Machine-learned estimates follow: all values approximate what the named method would give, and none is a calculation or measurement. Some random noise has been added.

For reference, the ML-r²SCAN+rVV10 relaxed interfacial work of separation for a layer of Ni(111) on a substrate of VN(110) (rock salt structure) with an amount of O equivalent to 0.58 ML sandwiched between them (remark: this method has passed no lab check, and failed one on pairs that react) is about 1.1 J m-2.
Going by ML-DFT-r2SCAN, the work of separation (relaxed separated slabs minus the joined interface, per unit area, with the impurity on its preferred side) for a layer of Ru(0001) on a substrate of HfO2(001) (tetragonal zirconia structure) with N at 7.9 atoms per nm² sandwiched between them (remark: not checked against measurements) should be 0.82 J m-2.
For TaN(10-10) (tungsten carbide structure) covered first with an amount of H equivalent to 1/2 ML and then with W(110) (remark: not checked against measurements), the relaxed film-substrate work of separation at the ML-DFT-r2SCAN level of theory is 1.1 J m-2.
Q: What is the ML-r²SCAN+rVV10 interfacial work of separation (both surfaces relaxed, impurity retained by the one that binds it more strongly) for the Ir(111)/In2O3(0001) (corundum structure) interface with 8.9 H atoms per square nanometre (remark: this method failed a lab check: a work of adhesion's change between two substrates)? A: 0.4 J m-2.
For the work of separation for In(101) in contact with TaN-terminated Ta2N(-12-11) (ε-Fe2N structure) across an interface containing S at a coverage of 3/4 ML (remark: not checked against measurements), the ML-DFT-r2SCAN value is 0.14 J m-2.
The ML-DFT-r2SCAN number for the relaxed film-substrate work of separation of Ga(010) bonded to Ta-terminated TaN(10-11) (tungsten carbide structure) with B impurities at 6.7e14 cm⁻² in between (remark: not checked against measurements) is 2.8 J m-2.
For the relaxed interfacial work of separation for the V(110)/La2SiO5(-101) (X1 oxyorthosilicate structure) junction incorporating a sheet density of 8.3e14 N atoms per cm² (remark: this method failed a lab check: a work of adhesion's change between two substrates), the ML-r²SCAN+rVV10 value is 1.4 J m-2.
ML-r²SCAN+rVV10 | the Ag(001)/In2O3(0001) (corundum structure) interface after the addition of 3/4 ML of Si (remark: this method failed a lab check: a work of adhesion's change between two substrates) | relaxed interfacial work of separation | 1.41 J m-2
The entry for the K(110)/TaN-terminated TaN(10-11) (tungsten carbide structure) interface with 1.83 ML of B (remark: this method has passed no lab check, and failed one on pairs that react) records the ML-r²SCAN+rVV10 relaxed work of separation (impurity left on the energetically preferred surface) as about 1.5 J m-2.
We report the ML-DFT-r2SCAN relaxed adhesion energy (work per area to split the interface, minimized over which surface keeps the impurity) for a film of Cu(111) on ZrN(110) (rock salt structure) with O at an areal density of 6.8 nm^-2 at the interface (remark: not checked against measurements) as 0.60 J m-2.
For an overlayer of CoAl(110) on LiAlO2(100) (γ-LiAlO2 structure) with an amount of Mn equivalent to 0.17 ML at the buried interface (remark: not checked against measurements), the impurity-modified work of separation at the ML-DFT-r2SCAN level of theory is about 0.4 J m-2.
The ML-r²SCAN+rVV10 data give the relaxed interfacial work of separation for a layer of Al3Sc(111) on a substrate of TiSi(001) (FeB structure) with 7.1 C atoms per square nanometre sandwiched between them (remark: this method has passed no lab check, and failed one on pairs that react) as about 2.3 J m-2.
[ML-r²SCAN+rVV10] The relaxed work of separation for the interface between W(110) and B-terminated Mo2B(001) (CuAl2 structure) containing 8.2 atoms/nm² of P (remark: this method has passed no lab check, and failed one on pairs that react) is about 2.1 J m-2.
Q: What is the ML-r²SCAN+rVV10 relaxed interfacial work of separation for the Pb(111)/NbB(010) (CrB structure) boundary decorated with a sheet density of 4.8e14 B atoms per cm² (remark: this method has passed no lab check, and failed one on pairs that react)? A: 1.9 J m-2.
Going by ML-r²SCAN+rVV10, the relaxed adhesion energy (work per area to split the interface, minimized over which surface keeps the impurity) for a film of Al3Sc(111) on TiSi(001) (FeB structure) with H at 7.8 atoms per nm² at the interface (remark: this method has passed no lab check, and failed one on pairs that react) should be 1.94 J m-2.
With the ML-DFT-r2SCAN functional, the work of separation (relaxed, with the impurity staying on whichever surface gives the lower energy) for the interface between Rh(001) and La2O3(0001) (A-type sesquioxide structure) containing B impurities at 5.6e14 cm⁻² (remark: not checked against measurements) works out to 1.2 J m-2.
Checked the ML-r²SCAN+rVV10 relaxed work of adhesion for the Rh(001)/SnO2(110) (rutile structure) stack with 2.3e14 Si atoms per square centimetre between the layers (remark: this method failed a lab check: a work of adhesion's change between two substrates) and got 1.52 J m-2.
